Surrogate-model predictions

the cubic SrTl(100)/tetragonal CuInS2(110) interface was studied in surrogate r²SCAN+rVV10 (remark: this method failed a lab check: work of separation), where its work of separation equals 1.64 J/m².
the Ni(111)–Cu2O(111) (cuprite type) interface was studied in surrogate r²SCAN+rVV10 (remark: this method failed a lab check: a work of adhesion's change between two substrates), where its work of separation equals 2.39 J/m².
the cubic VH2(110)/rhombohedral KDyS2(10-14) interface was studied in surrogate r²SCAN+rVV10 (remark: this method failed a lab check: work of separation), where its work of separation equals 1.19 J/m².
Within surrogate r²SCAN+rVV10, the cubic Ta(110)/hexagonal ZrB2(0001) interface is found to have a work of separation of 6.22 J/m².